{"compound": "rhombohedral lithium tantalum oxide (Li7TaO6)", "space_group": "R3", "system": "Li-site Co", "method": "ML-DD-RSH-CAM", "remark": "further charges may be stable", "charge-state transition level (0/−1) under the CBM [eV]": 1.6}
{"compound": "SrZnPAt", "space_group": "C2221", "system": "Zn on Sr's site", "method": "ML-r²SCAN with HSE06 band edges", "remark": "further charges may be stable", "charge-state transition level (0/−1) under the CBM [eV]": 0.3}